Approximate values: calculated results with some random noise added.

The table lists the approximate HSE06 binding energy (positive if they attract) (between neutral defects) for B on Mg's site next to Li on Mg's site in MgO (Fm-3m) as 7.31 eV.
For Cd on Ga's site next to P on N's site in wurtzite GaN (P63mc) (remark: Cd_Ga–P_N can rearrange into a lower defect), the binding energy (positive if they attract) (between neutral defects) at the approximate HSE06 level of theory is about 0.6 eV.
For reference, the approximate HSE06 binding energy (positive if they attract) (Fermi level at the valence band's top) for a sodium–aluminum defect pair (Naᵢ–Al_Si) in α-quartz silica (#154) is about 0.13 eV.
The approximate r²SCAN segregation energy at the deepest site for Cd-doped Ti at 900 K is about -0.30 eV.
Approximate HSE06 puts the binding energy (positive if they attract) (between neutral defects) for a vacancy–yttrium defect pair (V_Sn–Y_Sn) in α-tin monoxide (#129) at about 1.62 eV.
Result for SiGe (Ge fraction 0.46875)/Ge on a (110) Ge substrate, approximate HSE06 + SOC level, hole barrier from the first layer into the second: -0.4 eV.
In approximate r²SCAN (VASP, relaxed), the shift of the electron barrier associated with P_Si at the a-Co₀.₅₀Si₀.₅₀/Si contact (plane 5, site 3, 4 Si neighbours, sample 2) is about -1.18 eV.
For Sb_Si at the a-Ti₀.₅₀Si₀.₅₀/Si contact (plane 4, site 1, 4 Si neighbours, sample 11), approximate HSE06 + SOC gives the segregation energy from the bulk as -0.06 eV.
The entry for a carbon–carbon defect pair (C_Si–C_Si) in beta-silicon nitride records the approximate r²SCAN lowest energy found relative to the nearest pair (charge 0, 3.89 Å apart) as about -0.1 eV.
Here the work of separation for InTe in bilayer form (remark: this method failed a lab check: work of separation) is given by approximate r²SCAN+rVV10 as 0.05 J/m².
With exchange and correlation described by approximate HSE06, the binding energy (positive if they attract) (Si_Hf(-2) + H_i(-1) → Si_Hf–H_i(-3)) for a hydrogen–silicon defect pair (Hᵢ–Si_Hf) in hafnium silicate (#141) (remark: some electrons of Si_Hf–H_i(-3) may be the host's own) is 0.3 eV.
If approximate HSE06 is used for an yttrium–tantalum defect pair (Y_Zr–Ta_Hf) in ordered Hf₀.₅Zr₀.₅O₂ (#7, modeled as an ordered alloy), the resulting binding energy (positive if they attract) (between neutral defects) is 3.85 eV.
Based on approximate r²SCAN+rVV10 with HSE06 band edges, the valence offset (film less substrate) for P4₂/nmc ZrO₂(100)/F-43m GaP(100) is estimated at -2.91 eV.
The approximate r²SCAN prediction for the binding energy (positive if they attract) (Mg_Si(-2) + H_i(+1) → Mg_Si–H_i(-1)) of Mg on Si's site next to interstitial H in α-quartz SiO2 (P3221) is about 3.6 eV.
Density functional theory with approximate HSE06 + SOC puts the hole barrier from the first layer into the second for InP0.8125Sb0.1875/GaAs0.125Sb0.875 on InAs0.1875P0.8125(001) at -0.56 eV.
Note that the approximate r²SCAN+rVV10 unrelaxed work of separation for monolayer PtSe2 on PdBi2 is 0.22 J/m².
